These calculated values have been blurred a little, so none is exact.

Next is Vac_Ga-mediated Ge_Ga diffusion in GaSb (F-43m, no. 216, zinc-blende, q = -2), where approximate HSE06 puts the 3D migration energy barrier Em at 1.9 eV.
Property: 3D migration energy barrier Em; system: Vac_Ni-mediated Pd_Ni diffusion in NiSi2 (Fm-3m, no. 225, fluorite-type) (remark: In r2SCAN the search met a form with two or more host atoms on other elements' sites, 2.0 eV under the path's top); approximate r2SCAN value: 3.72 eV.
Result for interstitial germanium diffusion in SnO (P4/nmm, no. 129, tetragonal, q = +2), approximate HSE06 level, migration barrier in the (0 0 1) plane: about 0.77 eV.
Within approximate r2SCAN, the migration barrier in the (0 0 1) plane for Vac_Ti-mediated Ni_Ti diffusion in Ti (P63/mmc, no. 194, hcp) comes to about 0.75 eV.
The approximate HSE06 prediction for the migration barrier in the (0 0 1) plane of Sc migration by the vacancy mechanism in GaN (P63mc, wurtzite, on Ga's site, paired with a vacancy of Ga, charge -3) is about 2.35 eV.
If you need the 3D migration energy barrier Em for Br migration by the interstitial mechanism in Al2O3 (R-3c, corundum, charge +1), approximate r2SCAN gives 1.9 eV.
With the approximate HSE06 functional, the 3D migration energy barrier Em for Vac_Zn-mediated Li_Zn diffusion in ZnSe (F-43m, no. 216, zinc-blende, q = -3) (remark: The guest and the vacancy have formal charges of one sign, so they may repel, and be kept together only by the definition) works out to 0.80 eV.
For reference, the approximate HSE06 3D migration energy barrier Em for Br migration by the interstitial mechanism in SrTiO3 (I4/mcm, tetragonal, charge -1) (remark: r2SCAN's barrier changed by +0.34 eV from the smaller supercell to the larger, so it may not be converged in the cell's size) is 1.54 eV.
